ML-r2SCAN predicts that Pt2W (space group Cm, monoclinic) has a predicted Eg of 0.00 eV.

ML-r2SCAN gives AlPdIrMg (space group F-43m, cubic) a predicted Eg of 0.00 eV.

ML-r2SCAN gives Zn6Ta6LaC5 (space group P-31m, trigonal) a predicted Eg of 0.00 eV.

ML-r2SCAN gives Y3BS3 (space group I4/m) a predicted Eg of 0.00 eV.

ML-r2SCAN predicts that CoZn3 (space group Pm-3m) has a predicted Eg of 0.00 eV.

ML-r2SCAN predicts that AlLiCl6 (space group R-3, rhombohedral) has a predicted Eg of 2.63 eV.

ML-r2SCAN predicts that Ru3MoCoAlMn6 (space group Pmm2, orthorhombic) has a predicted Eg of 0.00 eV.

ML-r2SCAN+rVV10 predicts that Rh12H18IN (space group P21) has a predicted Eg of 0.00 eV.

ML-r2SCAN predicts that Ti33PPd3N39 (space group F222, orthorhombic) has a predicted Eg of 0.00 eV.

ML-r2SCAN predicts that Ru2GdSi2 (space group I4/mmm, tetragonal) has a predicted Eg of 0.00 eV.

ML-r2SCAN+rVV10 gives MgCN2 (space group Cmcm, orthorhombic) a predicted Eg of 3.80 eV.

ML-r2SCAN predicts that Au2CuBa (space group R-3m, rhombohedral) has a predicted Eg of 0.00 eV.